Pt3In on InAlAs2(001) was studied in ML-DFT-r2SCAN, where its specific interfacial energy equals 0.2 J/m².

a TaN contact to AlGaN$_{2}$(10$\bar{1}$0) was studied in ML-DFT-r2SCAN, where its specific interfacial energy equals -1.0 J/m².

Within ML-DFT-r2SCAN, an Yb$_{3}$Ge$_{5}$ contact to ZnO(0001) is found to have a specific interfacial energy of -2.7 J/m².

Within ML-DFT-r2SCAN, an YIr contact to InP(001) is found to have a specific interfacial energy of -0.5 J/m².

a W$_{2}$B contact to InP(001) was studied in ML-DFT-r2SCAN, where its specific interfacial energy equals 1.5 J/m².

Within ML-DFT-r2SCAN, a TiSi$_{2}$ contact to CdS(10$\bar{1}$0) is found to have a specific interfacial energy of 0.6 J/m².

a Nb$_{3}$Ge contact to Ge(110) was studied in ML-DFT-r2SCAN, where its specific interfacial energy equals 0.7 J/m².

ScRe2 on GaN(000-1) was studied in ML-DFT-r2SCAN, where its specific interfacial energy equals 0.1 J/m².

a NbH$_{2}$ contact to GaAs(001) was studied in ML-DFT-r2SCAN, where its specific interfacial energy equals 1.0 J/m².

Within ML-DFT-r2SCAN, a ScNi$_{2}$Ga contact to 3C-SiC(001) is found to have a specific interfacial energy of 1.3 J/m².

Within ML-DFT-r2SCAN, a TaAl$_{3}$ contact to Si(110), with C segregated at the interface is found to have a specific interfacial energy of 1.3 J/m².

a TiZn$_{3}$ contact to Si(111), with Se segregated at the interface was studied in ML-DFT-r2SCAN, where its specific interfacial energy equals 0.4 J/m².